Surrogate-model predictions

- 4H-SiC, Zr on C's site next to interstitial Cl: ML-estimated HSE06 Fermi-level-dependent binding energy at the valence band's top 0.37 eV